Neural-network predictions (not first-principles results):

We ran ML-r²SCAN on AlZn2AsSe2 (Imm2, No. 44) and found that its B0 is 67 GPa.